Please note that all values here are machine-learned estimates of the indicated method's results, not actual calculations or measurements. Some random noise has been added.

Estimated HSE06 puts the incremental interstitial binding energy for an interstitial Pt atom attached to the Ga2V complex in Ge (remark: all defects neutral) at 4.1 eV.
Estimated HSE06 defect-pair binding energy for a complex of one Te atom in place of a host Ge atom and the Ta_i defect at nearest-neighbour separation in germanium (remark: all defects neutral): 0.6 eV.
In the estimated r2SCAN description of a substitutional Se atom at the plane of contact between BaSi (relaxed from COD 2311051) and Si(001) (remark: an idealized interface), the segregation energy is -3.8 eV.
Note that the estimated HSE06 pair dissociation energy (energy needed to split the neutral pair into isolated neutral defects) for the Zn_Te substitutional defect paired with the Te vacancy at nearest-neighbour distance in monolayer MoTe2 is 0.67 eV.
The estimated r2SCAN data give the work of separation (relaxed separated slabs minus the joined interface, per unit area, with the impurity on its preferred side) for Ta(110)/NaCl(001) (rock salt structure) with a sheet density of 1.1e15 O atoms per cm² between film and substrate (remark: not checked against measurements) as about 0.2 J/m².
The table lists the estimated HSE06 complex binding energy (sum of the two neutral formation energies minus that of the neutral pair) for substitutional vanadium on the Ge site with La substituting for Ge as its nearest neighbour in germanium as about 2.6 eV.
The estimated r2SCAN+rVV10 relaxed work of separation for a layer of RuAl(110) on a substrate of Re-ended ReB2(0001) (rhenium diboride structure) with N at a coverage of 3/4 ML sandwiched between them (remark: this method has passed no lab check, and failed one on pairs that react) is about 2.9 J/m².
For a single Si atom replacing Se directly beside the As-on-Zn substitution in zinc-blende ZnSe, the pairing energy (isolated neutral defects minus neutral pair, positive if bound) expected from estimated HSE06 is about 3.09 eV.
